Estimated by a model fitted to DFT

[ML-HSE06] monoclinic HfO₂ (space group P2₁/c), Se replacing O paired with Lu replacing Hf (remark: shallow levels aren't counted): transition level above valence band (+3/+1) = 1.41 eV
[estimated HSE06] 3C-SiC (space group F-43m), La on C's site next to interstitial C (remark: shallow levels aren't counted): transition level above valence band (+1/0) = 1.63 eV
[surrogate HSE06] GaN, Zn replacing Ga paired with Sr replacing Ga (remark: shallow levels aren't counted): transition level above valence band (-1/-2) = 1.46 eV